Estimates, from a fitted model

ML-estimated band gap [electron volts]:
Hg2Si3Br is 1.39
LiEuO2 is 3.52
RbAlTe2 is 2.61
Cd0.75Pd0.25I2 is 2.03
Sr0.1Be0.9As2 is 1.02
ErAgPtSe2S2 is 1.00
BaTiN2 is 1.64
Na2Hf6O13 is 5.54
Sm2EuSe4 is 1.49
EuO0.94Zn0.06 (Fm-3m, No. 225) is 1.14
R32 LiGd3O5 is 5.44
Zn0.02Cd0.98Se is 1.74
Tl3Sb2I9 is 1.92
C2/c As2Pb2.7La0.3O8 is 3.68
NaYSiTe4 is 1.50
Ce0.8Gd0.2O2 is 3.14